A fitted model's guesses for real and hypothetical materials (not calculations):

ML-r2SCAN+rVV10 run on N17H10Br2O4S in P-1 finished: hole mass = 10.6 m_e